Surrogate-model predictions

hexagonal BN, (Al_B–Zr_B) defect complex by estimated HSE06 (remark: shallow levels aren't counted) → (0/-) defect level below the bottom of the conduction band 1.41 eV
hexagonal La2O3 [P-3m1], As on La's site next to Cl on O's site by ML-predicted HSE06 (remark: shallow levels aren't counted) → (5+/3+) defect level below the bottom of the conduction band 4.99 eV
4H-SiC [P63mc], B on C's site next to interstitial Be by ML-estimated HSE06 (remark: shallow levels aren't counted) → (+/-) defect level below the bottom of the conduction band 0.33 eV
wurtzite AlN [P63mc], Sb on Al's site next to Sn on Al's site by ML-predicted HSE06 (remark: shallow levels aren't counted) → (+/-) defect level below the bottom of the conduction band 1.36 eV
wurtzite GaN, (Ni_Ga–Ni_Ga) defect complex by estimated HSE06 (remark: shallow levels aren't counted) → (-/2-) defect level below the bottom of the conduction band 1.71 eV
rhombohedral LaAlO3 [#167], (Nb_La–Ti_Al) defect complex by ML-HSE06 (remark: shallow levels aren't counted) → (3+/2+) defect level below the bottom of the conduction band 2.37 eV
MgO [#225], (Ag_Mg–B_Mg) defect complex by surrogate HSE06 (remark: shallow levels aren't counted) → (+/0) defect level below the bottom of the conduction band 4.6 eV
cubic Sc2O3 [Ia-3], Mn on Sc's site next to N on O's site by ML-HSE06 (remark: shallow levels aren't counted) → (2+/+) defect level below the bottom of the conduction band 3.73 eV
alpha-Al2O3, (Ca_Al–W_Al) defect complex by ML-estimated HSE06 (remark: shallow levels aren't counted) → (0/-) defect level below the bottom of the conduction band 2.48 eV